A fitted model's guesses for known or invented materials:

Task: estimate the ML-r2SCAN+rVV10 result for Si34.5Y2.4Al2.4O30.4N30.4 glass (remark: a learned potential made the glass).
Answer: Young's modulus 160 GPa

Task: estimate the ML-r2SCAN+rVV10 result for amorphous Y53Ni47 oxynitride with 48% N (remark: a learned potential made the glass).
Answer: Young's modulus 104 GPa

Task: estimate the ML-r2SCAN+rVV10 result for La13.4Bi10.1Ge8.2Ti5.6O62.8 glass (remark: a learned potential made the glass).
Answer: Young's modulus 67 GPa

Q: What does ML-r2SCAN+rVV10 give for Si22.8Al15.8O45.4N16 glass (remark: a learned potential made the glass)?
A: The Young's modulus is 137 GPa.

Task: estimate the ML-r2SCAN+rVV10 result for silicon-oxygen glass (89 at.% Si and 11 at.% O, ρ = 2.122 g/cm³) (remark: a learned potential made the glass).
Answer: Young's modulus 99 GPa

Task: estimate the ML-r2SCAN+rVV10 result for Al19.7La9.4Hf6.7Sr3.5O60.6 glass (remark: a learned potential made the glass).
Answer: Young's modulus 105 GPa

Q: What does ML-r2SCAN+rVV10 give for Nb21.5Pb5.7Hf4.4O68.4 glass (remark: a learned potential made the glass)?
A: The Young's modulus is 63 GPa.

Q: What does ML-r2SCAN+rVV10 give for Ti26.1Ga8.7O65.2 glass (remark: a learned potential made the glass)?
A: The Young's modulus is 121 GPa.

Q: What does ML-r2SCAN+rVV10 give for tantalum-silver-arsenic glass (80 at.% Ta, 11 at.% Ag and 9 at.% As) (remark: a learned potential made the glass)?
A: The Young's modulus is 135 GPa.

Task: estimate the ML-r2SCAN+rVV10 result for zirconium-aluminum glass (58 at.% Zr and 42 at.% Al) (remark: a learned potential made the glass).
Answer: Young's modulus 106 GPa

Q: What does ML-r2SCAN+rVV10 give for Ti27.9Y6.5O65.6 glass (remark: a learned potential made the glass)?
A: The Young's modulus is 124 GPa.

Task: estimate the ML-r²SCAN result for iron-nickel-zirconium glass (78 at.% Fe, 16 at.% Ni and 6 at.% Zr) (remark: a learned potential made the glass; the modulus is about 15% above a fully relaxed glass's).
Answer: Young's modulus 139 GPa

Task: estimate the ML-r2SCAN+rVV10 result for Na17.4Al16.4Mg6.6Si6.6O53.1 glass (remark: a learned potential made the glass).
Answer: Young's modulus 75 GPa

Q: What does ML-r2SCAN+rVV10 give for amorphous Si37Al5Se58 (remark: a learned potential made the glass)?
A: The Young's modulus is 21.3 GPa.

Task: estimate the ML-r2SCAN+rVV10 result for Hf21.7Y13.9O64.3 glass (remark: a learned potential made the glass).
Answer: Young's modulus 135 GPa

Task: estimate the ML-r2SCAN+rVV10 result for amorphous Sb13Si15Sn22Te50 (remark: a learned potential made the glass).
Answer: Young's modulus 23.4 GPa

Q: What does ML-r2SCAN+rVV10 give for silicon-phosphorus glass (56 at.% Si and 44 at.% P, ρ = 2.428 g/cm³) (remark: a learned potential made the glass)?
A: The Young's modulus is 99 GPa.

Task: estimate the ML-r2SCAN+rVV10 result for Hf21.4P8Ti2.6O68 glass (remark: a learned potential made the glass).
Answer: Young's modulus 106 GPa

Task: estimate the ML-r2SCAN+rVV10 result for In24.7Sn10.5Si2.2O62.5 glass (remark: a learned potential made the glass).
Answer: Young's modulus 110 GPa

Task: estimate the ML-r²SCAN result for amorphous Ni57W19P24 (remark: a learned potential made the glass; the modulus is about 15% above a fully relaxed glass's).
Answer: Young's modulus 151 GPa

Task: estimate the ML-r2SCAN+rVV10 result for phosphorus-tellurium-selenium glass (4 at.% P, 40 at.% Te and 56 at.% Se) (remark: a learned potential made the glass).
Answer: Young's modulus 15.7 GPa

Task: estimate the ML-r2SCAN+rVV10 result for zinc-antimony-selenium-sulfur glass (36 at.% Zn, 26 at.% Sb, 20 at.% Se and 18 at.% S) (remark: a learned potential made the glass).
Answer: Young's modulus 40.6 GPa

Q: What does ML-r2SCAN+rVV10 give for Hf16Bi7.3La6.2Nb5.2O65.3 glass (remark: a learned potential made the glass)?
A: The Young's modulus is 95 GPa.

Q: What does ML-r2SCAN+rVV10 give for niobium-lead-selenium glass (58 at.% Nb, 5 at.% Pb and 37 at.% Se) (remark: a learned potential made the glass)?
A: The Young's modulus is 83 GPa.

Task: estimate the ML-r2SCAN+rVV10 result for amorphous Ti28As29Zr24Si19 oxide (remark: a learned potential made the glass).
Answer: Young's modulus 79 GPa

Task: estimate the ML-r2SCAN+rVV10 result for amorphous Zn44Ge42W14 oxide (remark: a learned potential made the glass).
Answer: Young's modulus 66 GPa

Q: What does ML-r2SCAN+rVV10 give for Zn37.4Ga5.6Sn1.9Zr1.9O53.3 glass (remark: a learned potential made the glass)?
A: The Young's modulus is 96 GPa.

Task: estimate the ML-r2SCAN+rVV10 result for amorphous Sn69Zr31 oxynitride with 66% N (remark: a learned potential made the glass).
Answer: Young's modulus 119 GPa

Q: What does ML-r2SCAN+rVV10 give for germanium-tellurium-sulfur glass (41 at.% Ge, 41 at.% Te and 18 at.% S) (remark: a learned potential made the glass)?
A: The Young's modulus is 25.0 GPa.

Task: estimate the ML-r2SCAN+rVV10 result for a-SiO₂-HfO₂-ZnO (38 mol% HfO₂ and 16 mol% ZnO, balance SiO₂) (remark: a learned potential made the glass).
Answer: Young's modulus 92 GPa

Q: What does ML-r2SCAN+rVV10 give for Hf14.1Ta13.1Al4.8O68.1 glass (remark: a learned potential made the glass)?
A: The Young's modulus is 122 GPa.

Q: What does ML-r2SCAN+rVV10 give for Si13.8B8.6Ca7.4Te7.4O62.8 glass (remark: a learned potential made the glass)?
A: The Young's modulus is 51.6 GPa.